Machine-learning estimates, not calculations

## cubic SrTl(110)/monoclinic TaAs2(20-1) interface
ML-predicted r²SCAN+rVV10 results
work of separation per unit area: 1.84 J m⁻²

## Pm-3m CoGa(110) on Pca21 HfO2(110)
ML-predicted r²SCAN+rVV10 results
remark: this method failed a lab check: work of separation
work of separation per unit area: 1.51 J m⁻²

## C2/c GdNbO4(110) on P42/mnm CoF2(100)
ML-predicted r²SCAN+rVV10 results
work of separation per unit area: 1.29 J m⁻²

## antiperovskite Ti3AlC(100)/cubic ScPtSb(100) interface
ML-predicted r²SCAN+rVV10 results
remark: this method failed a lab check: work of separation
work of separation per unit area: 2.5 J m⁻²

## orthorhombic V2B3(010)/NaCl-type ErAs(100) interface
ML-predicted r²SCAN+rVV10 results
work of separation per unit area: 3.1 J m⁻²

## cubic BaMoO3(111)/cubic YbHg(110) interface
ML-predicted r²SCAN+rVV10 results
work of separation per unit area: 2.34 J m⁻²

## C15 MgCu2(111)/trigonal TiTe2(0001) interface
ML-predicted r²SCAN+rVV10 results
work of separation per unit area: 1.19 J m⁻²

## α-Al(110)/B2 TiTc(111) interface
ML-predicted r²SCAN+rVV10 results
work of separation per unit area: 5.48 J m⁻²

## I4/mmm MoSi2(001) on I4/mcm Hf2Si(101)
ML-predicted r²SCAN+rVV10 results
work of separation per unit area: 3.78 J m⁻²

## cubic RhSi(110)/hexagonal Sc5Ge3(10-10) interface
ML-predicted r²SCAN+rVV10 results
work of separation per unit area: 3.3 J m⁻²

## P21/c SrBiO3(011) on R-3 Ba2BiSbO6(0001)
ML-predicted r²SCAN+rVV10 results
work of separation per unit area: 1.7 J m⁻²

## rhombohedral Bi(0001)/orthorhombic Pd3Te2(021) interface
ML-predicted r²SCAN+rVV10 results
work of separation per unit area: 1.05 J m⁻²